Approximate values from a learned model for real and hypothetical materials

crystal; symmetry; system; functional; remark; result
hexagonal Ba3SrTa2O9; P63/mmc; -; ML-r2SCAN meta-GGA; -; electron effective mass 1.6 m_0
Nb2BePN; R-3m; -; ML-r2SCAN meta-GGA; -; ρ(300 K) 31 μΩ-cm
amorphous Ge18Si11Se33Te38; -; -; an ML model of a learned potential; -; density 4.4 g/cm3
Mg8Rh4B; Fd-3m; neutral Mg vacancy, Mg-rich; ML-r2SCAN meta-GGA; -; defect formation energy 1.9 eV
tetragonal ScRh2Ga; P4/mmm; -; ML-r2SCAN meta-GGA; -; E_form -1.0 eV atom⁻¹
tetragonal FePt4; I4/m; (110) surface; ML-RPBE; -; ΔE_O (RPBE) 1.1 eV
orthorhombic SnLaCuSe2S; Cmcm; (010) surface, from the bulk band edges; ML-HSE06 hybrid DFT; -; ionization potential 5.0 eV
orthorhombic Ti6MoCo5; Cmmm; (151) surface; ML-r2SCAN meta-GGA; -; WF 4.1 eV
hexagonal AgBr (silver monobromide); P63/mcm; -; ML-r2SCAN meta-GGA; -; electron effective mass 0.24 m_0
Ge0.90625Si0.09375/ZnSe0.625S0.375 heterostructure, strained to AlAs (001); -; -; ML-HSE06+SOC; this method failed a lab check; Ev(Si0.09375Ge0.90625) - Ev(ZnS0.375Se0.625) 1.6 eV
orthorhombic Ca2ZnAsP; Cmc21; native Ca interstitial; ML-HSE06 hybrid DFT; further charges may be stable; (+1/0) CTL above the VBM 1.3 eV
tetragonal Co2Ir; P4/n; -; ML-r2SCAN meta-GGA; -; free-carrier plasma frequency 4.8 eV
tetragonal La32PN31; P4mm; -; ML-r2SCANh; -; estimated bandgap energy 0.8 eV
glassy MgO-SiO2-B2O3-WO3 (molar ratio 37.8:32.2:11.1:18.9); -; -; ML-r2SCAN+rVV10; a learned potential made the glass; formation energy per atom -2.7 eV atom⁻¹
glassy C72B17Al11 (2.455 g/cc); -; -; ML-r2SCAN+rVV10; a learned potential made the glass; formation energy per atom 0.4 eV atom⁻¹
orthorhombic Ce3Rh5; Cmcm; -; ML-r2SCAN meta-GGA; -; ρ(300 K) 101 μΩ-cm
monoclinic CaSi2S5; C2/m; F-for-S substitution; ML-r2SCAN+rVV10 with HSE06 band edges; further charges may be stable; (+1/0) CTL above the VBM 2.2 eV
cubic CaPd3S4; Pm-3n; -; ML-r2SCAN meta-GGA; -; E_form -0.9 eV atom⁻¹
AlBO3; R-3c; neutral O vacancy, O-rich; ML-HSE06 hybrid DFT; -; defect formation energy 7.1 eV
orthorhombic C10H10TlClN4O4Se; P21212; -; ML-r2SCAN+rVV10; -; electron effective mass 5 m_0
orthorhombic HoIrSi2; Cmcm; -; ML-r2SCAN meta-GGA; -; E_form -1.0 eV atom⁻¹
Co2Ni; I41/amd; -; ML-r2SCAN meta-GGA; -; bulk modulus B 217 GPa
tetragonal LaVO4 (lanthanum orthovanadate); I41/a; -; ML-r2SCAN meta-GGA; -; electron effective mass 4 m_0
C7H2BrF4PO; P-1; -; ML-HSE06 hybrid DFT; -; estimated bandgap energy 4.3 eV
Ca2GaAl3; P4332; (111) surface; ML-r2SCAN meta-GGA; -; surface energy σ 0.9 J m⁻²
monoclinic Rb6Al25As24P3; Pm; P vacancy, in the growth limit that most favours this defect; ML-r2SCAN+rVV10 with HSE06 band edges; further charges may be stable; defect formation energy at mid-gap 2.0 eV
Co(0001) on ZnGa2O4(001); -; -; ML-r2SCAN+rVV10; this method failed a lab check; ideal work of separation (W_sep) 1.4 J m⁻²
TiRu on InAlAs2(001); -; -; ML-r2SCAN with HSE06 band edges; this method failed a lab check; barrier height ΦBn 0.6 eV
hexagonal Mg2RhSi; P63/mmc; -; ML-r2SCAN meta-GGA; -; bulk modulus B 103 GPa
orthorhombic Li2Lu2BeF10; Pmm2; (102) surface, from the bulk band edges; ML-r2SCAN meta-GGA; -; ionization potential 9.4 eV
ScCo on ZnSe(110); -; -; ML-r2SCAN meta-GGA; -; interfacial energy -0.4 J m⁻²
melt-quenched amorphous K52Co48; -; -; ML-r2SCAN meta-GGA; "a learned potential made the glass; the modulus is about 15% above a fully relaxed glass's"; elastic modulus (E) 21 GPa